Machine-learning estimates, not calculations

Crystal & Symmetry & System & Functional & Remark & Result \\
\hline
rutile GeO2 & - & Pt(i) carrying total charge +2 & ML-HSE06 & - & rate-limiting migration barrier 1.25 eV \\
θ-Al2O3 & - & O vacancy and interstitial Co on neighbouring sites & estimated HSE06 & - & binding energy (positive if they attract) (Fermi level at the conduction band's bottom) 1.34 eV \\
CaF2 & Fm-3m & Zr occupying one Ca site adjacent to an empty F lattice site & ML-estimated HSE06 & shallow levels aren't counted & transition level above valence band (+1/0) 7.83 eV \\
4H-SiC & - & single Ga atom replacing Si immediately neighbouring the K interstitial & ML-predicted HSE06 & - & binding energy (positive if they attract) (between neutral defects) 3.59 eV \\
Ge & Fd-3m & Ta migration by the interstitial mechanism, diamond-cubic, charge +3 & ML-estimated HSE06 & - & activation energy for migration 1.69 eV \\
β-Si3N4 & - & Si replacing a N atom beside Li replacing a Si atom & surrogate HSE06 & - & pair binding energy at total charge -4 -0.65 eV \\
AlAs & - & F on the As site paired with a As vacancy in charge state +3, zinc-blende & estimated r2SCAN & - & migration barrier 2.37 eV \\
zircon (ZrSiO4) & - & phosphorus substituting for silicon next to scandium in place of one silicon atom & ML-predicted HSE06 & shallow levels aren't counted & +2/+1 ionization level above the VBM 0.05 eV \\
SiGe, ordered as zinc blende (the real alloy is random) & - & nearest-neighbour pair of the Pd-on-Si substitution and one Sb atom in place of a host Si atom & estimated HSE06 & - & energy released by the reaction Pd_Si(0) + Sb_Si(+1) → Pd_Si–Sb_Si(+1) 0.08 eV \\
antiferrodistortive SrTiO3 & - & Sc_Ti-C_i pair & surrogate HSE06 & - & binding energy with the Fermi level at the conduction band's bottom -0.04 eV \\
zinc-blende GaP & - & complex of Hf substituting for Ga and substitutional La on the Ga sublattice & surrogate HSE06 & - & complex binding energy for total charge +1 0.06 eV \\
ZrO2 & - & W interstitial with charge +3, tetragonal & ML-estimated HSE06 & - & activation energy for migration 2.56 eV \\
Hf0.5Zr0.5O2 in hafnia's polar orthorhombic form, with Hf and Zr in alternate (001) planes & - & Ta_Hf-Zn_Hf pair & ML-predicted HSE06 & shallow levels aren't counted & -2/-3 thermodynamic level below the CBM 0.28 eV \\
hafnon, HfSiO4 & - & As on O's site next to interstitial Hf & surrogate HSE06 & shallow levels aren't counted & +6/+5 ionization level above the VBM 0.8 eV \\
anatase (TiO2) & - & Mn on Ti's site next to interstitial N & surrogate HSE06 & - & binding energy (attraction positive) for Mn_Ti(0) + N_i(0) → Mn_Ti–N_i(0) 0.56 eV \\
2H-WSe2 & P63/mmc & Li occupying one W site adjacent to the Ge_W substitutional defect & ML-HSE06 & - & binding energy (positive if they attract) (Ge_W(0) + Li_W(0) → Ge_W–Li_W(0)) 0.64 eV \\
cubic BN & - & extra Cr atom between lattice sites in the first coordination shell of a vacancy on the B sublattice & ML-HSE06 & shallow levels aren't counted & transition level above valence band (-1/-2) 4.22 eV \\
CuAu-I ordered InGaAs2 & - & Hf_In-V_As complex, an ordered alloy & ML-HSE06 & - & complex binding energy with E_F at the conduction band's bottom -0.02 eV \\
HfO2 & Pca21 & first-neighbour pair formed by the Fe_i defect and the In-on-Hf substitution & estimated HSE06 & shallow levels aren't counted & 0/-1 level relative to the VBM 3.86 eV \\
wurtzite ZnO & P63mc & V_O vacancy paired with a Cl interstitial & ML-HSE06 & - & neutral complex dissociation energy 0.83 eV \\
hcp Co & - & Co-site B with an adjacent Co vacancy & ML-estimated r2SCAN & - & long-range migration barrier 0.79 eV \\
C & Fd-3m & Sn_C substitutional defect in the first coordination shell of Ti occupying one C site & surrogate HSE06 & - & complex binding energy for total charge 0 -1.03 eV \\
c-silicon & - & vanadium in an interstitial position adjacent to a S substitutional & ML-estimated DFT-HSE06 & - & binding energy (positive if they attract) (S_Si(0) + vanadium_i(+1) → S_Si–vanadium_i(+1)) 1.6 eV \\
wurtzite GaN & P63mc & C on the N sublattice and the F interstitial on neighbouring sites & ML-HSE06 & shallow levels aren't counted & transition level above valence band (+4/+2) 0.36 eV \\
rhombohedral perovskite LaAlO3 & - & Li_Al-V_La pair & estimated HSE06 & - & energy lowering upon pairing, Li_Al(0) + v_La(0) → Li_Al–v_La(0) 1.34 eV \\
cuprite Cu2O & - & Sr on Cu's site next to Ta on Cu's site & surrogate HSE06 & - & complex binding energy for total charge +2 -0.15 eV \\
orthorhombic Si2N2O & - & Ga_N-Se_N complex & ML-predicted HSE06 & shallow levels aren't counted & +1/0 ionization level above the VBM 3.4 eV \\
cubic GaSb & - & 1NN complex of the Sc_Ga substitutional defect with the H_i defect & estimated HSE06 & - & binding energy (positive if they attract) (between neutral defects) 0.22 eV \\
bixbyite In2O3 & Ia-3 & Be at a site normally held by In adjacent to substitutional Ta on the In site & ML-HSE06 & - & binding energy for E_F pinned at mid-gap 1.01 eV \\
ZnTe & - & interstitial Y atoms [+3], zinc-blende & ML-estimated HSE06 & - & migration barrier 1.34 eV \\
alpha-SnO & P4/nmm & nearest-neighbour configuration of Fe at a site normally held by Sn and a single Sn interstitial & surrogate HSE06 & - & binding energy at E_F = mid-gap 0.53 eV \\
wurtzite BeO & - & Sc on Be's site next to a vacancy of Be & estimated HSE06 & - & binding energy (positive if they attract) (Sc_Be(-1) + v_Be(-2) → Sc_Be–v_Be(-3)) -0.25 eV \\